Predictions of a model fitted to DFT for possibly hypothetical materials

Calculations on Ra2LaCu2TaO8 [P4/mmm] with ML-r2SCAN yield an electronic permittivity of 6.0.

With ML-r2SCAN, we obtain for AgB4Se6F [C2] a shear modulus of 21 GPa.

With ML-r2SCAN, we obtain for amorphous P2O5-HfO2 (42.9 mol% P2O5, balance HfO2) (remark: a learned potential made the glass) a static dielectric constant of 8.

With ML-r2SCAN, we obtain for Hf4GeP7 [P42/mcm] a predicted band gap of 0.0 eV.

With ML-HSE06 + spin-orbit coupling, we obtain for the junction between Al0.9375Ga0.0625As0.3125P0.6875 and AlAs1−xPx (x = 0.375), pseudomorphic on Ge(110) (remark: this method failed a lab check) an electron barrier from the first layer into the second of 0.1 eV.

With ML-r2SCAN, we obtain for Pd8BP2 [C2/m] a predicted band gap of 0.0 eV.

Calculations on the orthorhombic AlTaO4 (010)/hexagonal MoTe2 (0001) heterojunction with ML-r²SCAN+rVV10 with HSE06 band edges yield a valence offset (film less substrate) of -2.3 eV.

Calculations on a fcc Au (111)/orthorhombic Ta3I7 (001) Schottky contact with ML-r²SCAN+rVV10 with HSE06 band edges (remark: this method failed a lab check) yield an electron barrier of 0.5 eV.

With ML-r²SCAN+rVV10, we obtain for Rb3Y3HfS8 [P-42m] an electron effective mass of 0.6 m_e.

Calculations on a Cu3Au (111)/4H-structured SiC (11−20) stack with ML-r²SCAN+rVV10 with HSE06 band edges yield an electron barrier of 1.6 eV.

Calculations on a chromium-on-antimony antisite in CaCrSb [P4/nmm] with ML-HSE06 (remark: further charges may be stable) yield a transition level above valence band (+1/0) of 0.1 eV.

With ML-r²SCAN+rVV10, we obtain for a neutral lithium vacancy in LiRhPb4 [I4/mcm] (Li-rich) a formation energy of 0.8 eV.

Calculations on the junction between Si1−xGex (x = 0.96875) and GaAs, pseudomorphic on InP(001) with ML-HSE06 + spin-orbit coupling (remark: this method failed a lab check) yield an electron barrier from the first layer into the second of 0.1 eV.

Calculations on Al3Ti/a-HfSiO4 with ML-r2SCAN (remark: a learned potential made the glass; this method failed a lab check) yield an effective work function of 3.9 eV.

Calculations on a bilayer of SnPSe3 with ML-r²SCAN+rVV10 (remark: this method failed a lab check) yield a work of separation of 0.26 J/m².

With ML-r²SCAN with HSE06 band edges, we obtain for a hafnium vacancy in Hf(CN2)2 [P-1] (remark: further charges may be stable) a transition level above valence band (+1/0) of 0.9 eV.